Crystal; Symmetry; Functional; Shear modulus μ [GPa]
rhombohedral Mn2 O21 Pb7 Si6; R3̄, No. 148; ML-r2SCAN; 29
rhombohedral Au1 Ir1 Se2; R3̄m, No. 166; ML-r2SCAN; 30